Estimated by a model fitted to DFT

formula  space group  system  theory  result
polar orthorhombic HfO2  -  vacant Hf site and a vacancy on the Hf sublattice side by side  ML-estimated HSE06  binding energy (positive if they attract) (v_Hf(-4) + v_Hf(-4) → v_Hf–v_Hf(-8)) -1.44 eV
quartz-type GeO2  -  Hf on the Ge sublattice paired with the Se_O substitutional defect at nearest-neighbour distance  ML-estimated HSE06  binding energy (positive if they attract) (Hf_Ge(0) + Se_O(0) → Hf_Ge–Se_O(0)) -0.15 eV
α-quartz SiO2  -  nearest-neighbour pair of one Li atom in an interstitial position and the Li_i defect  ML-predicted HSE06  binding energy (positive if they attract) (between neutral defects) 3.75 eV
C-type Y2O3  -  1NN complex of the As-on-O substitution with the Sn_Y substitutional defect  surrogate HSE06  energy gain upon As_O(+1) + Sn_Y(+1) → As_O–Sn_Y(+2) 0.89 eV
rhombohedral perovskite LaAlO3  -  complex of an In atom occupying a La site and a Cr_i interstitial  ML-estimated HSE06  fixed-charge binding energy for In_La(0) + Cr_i(-1) → In_La–Cr_i(-1) 0.8 eV
h-BN  P63/mmc  H_i defect adjacent to As occupying one B site  estimated HSE06  pair binding energy for a Fermi level at the conduction band's bottom 0.56 eV
2H-WS2  -  first-neighbour pair formed by the V_S defect and an interstitial Cr atom  ML-predicted HSE06  binding energy when E_F lies at the valence band's top 1.02 eV
3C-SiC  F-43m  complex of boron on the carbon site and beryllium substituting for silicon  ML-estimated HSE06  neutral complex dissociation energy 1.7 eV
InGaZnO4  P2/m  1NN complex of the La_Ga substitutional defect with substitutional N on the O site, an ordered alloy  surrogate HSE06  fixed-charge binding energy for La_Ga(0) + N_O(+2) → La_Ga–N_O(+2) 0.56 eV
zinc-blende InP  F-43m  substitutional Cl on the P site paired with the F_i defect at nearest-neighbour distance  ML-estimated HSE06  binding energy (positive if they attract) (between neutral defects) 1.77 eV
Hf0.5Zr0.5O2 in hafnia's polar orthorhombic form, with Hf and Zr in alternate (001) planes  -  complex of Ge at a site normally held by Hf and Mn substituting for Hf at nearest-neighbour separation  ML-HSE06  energy released by the reaction Ge_Hf(0) + Mn_Hf(0) → Ge_Hf–Mn_Hf(0) 0.17 eV
2H-MoS2  -  Ta substituting for Mo paired with an extra, interstitial Na atom  surrogate HSE06  binding energy (positive if they attract) (Ta_Mo(-1) + Na_i(+1) → Ta_Mo–Na_i(0)) 0.38 eV
diamond  -  C_i-F_i complex  ML-estimated HSE06  neutral complex dissociation energy 3.95 eV
MgO  Fm-3m  first-neighbour pair formed by Ti substituting for Mg and the Al_Mg substitutional defect  estimated HSE06  complex binding energy for total charge +1 0.07 eV
zinc-blende ZnS  F-43m  Na_Zn substitutional defect adjacent to Ga at a site normally held by Zn  ML-HSE06  neutral complex dissociation energy 3.75 eV
β-Si3N4  -  As_Si-Be_i pair  ML-estimated HSE06  stabilization energy of the pair in As_Si(-1) + Be_i(+1) → As_Si–Be_i(0) 2.63 eV
monoclinic ZrO2  -  Mg on Zr's site next to a vacancy of Zr  surrogate HSE06  binding energy (positive if they attract) (Mg_Zr(-2) + v_Zr(-2) → Mg_Zr–v_Zr(-4)) 0.16 eV
rutile TiO2  -  extra, interstitial cobalt atom beside a beryllium atom at an interstitial site  ML-estimated HSE06  E_B (neutral) 0.17 eV
zinc-blende GaP  F-43m  Al on Ga's site next to N on P's site  ML-HSE06  binding energy with the Fermi level at mid-gap 0.25 eV
β-Ga2O3  -  substitutional sulfur on the oxygen sublattice next to strontium replacing a gallium atom  estimated HSE06  binding energy of the +1 complex 1.1 eV
wurtzite GaN  -  nearest-neighbor pair of Ta replacing a Ga atom and Mn on the Ga site  ML-predicted HSE06  binding energy with the Fermi level at the conduction band's bottom 0.67 eV
wurtzite ZnO  -  Be on Zn's site next to Na on Zn's site  ML-estimated HSE06  binding energy for Be_Zn(+1) + Na_Zn(-1) → Be_Zn–Na_Zn(0) 0.87 eV
wurtzite AlN  P63mc  Ag atom occupying an Al site paired with substitutional Mn on the Al sublattice  estimated HSE06  defect-pair binding energy for Ag_Al(-1) + Mn_Al(0) → Ag_Al–Mn_Al(-1) 0.65 eV
bixbyite In2O3  Ia-3  substitutional Be on the In sublattice paired with Mg replacing an In atom  ML-predicted HSE06  binding energy (positive if they attract) (Be_In(0) + Mg_In(-1) → Be_In–Mg_In(-1)) 0.21 eV
silicon  -  nearest-neighbour pair of Ni at an interstitial site and interstitial N  estimated HSE06  fixed-charge binding energy for N_i(-1) + Ni_i(0) → N_i–Ni_i(-1) 0.86 eV
rutile SnO2  P42/mnm  nearest-neighbour configuration of a single La atom replacing Sn and Cl at a site normally held by O  estimated HSE06  binding energy associated with Cl_O(+1) + La_Sn(-1) → Cl_O–La_Sn(0) 0.76 eV
diamond-cubic Ge  -  As on Ge's site next to Zn on Ge's site  surrogate HSE06  pair binding energy for a Fermi level at the valence band's top 0.87 eV
zinc-blende GaAs  F-43m  nearest-neighbor pair of tungsten at a gallium site and selenium in place of one arsenic atom  estimated HSE06  stabilization energy of the pair in Se_As(+1) + W_Ga(-1) → Se_As–W_Ga(0) 0.75 eV
sapphire (Al2O3)  -  Be on Al's site next to F on O's site  surrogate HSE06  neutral complex dissociation energy 7.89 eV
zinc-blende AlAs  F-43m  interstitial F next to interstitial O  ML-HSE06  complex binding energy with E_F at the valence band's top 0.47 eV
zinc-blende SiGe  F-43m  C_Si-Pt_Ge complex, an ordered alloy  estimated HSE06  stabilization energy of the pair in C_Si(0) + Pt_Ge(+1) → C_Si–Pt_Ge(+1) 0.39 eV
tetragonal SrTiO3  I4/mcm  Ca on Ti's site next to Zn on Ti's site  estimated HSE06  charge-conserving binding energy for Ca_Ti(0) + Zn_Ti(0) → Ca_Ti–Zn_Ti(0) 0.61 eV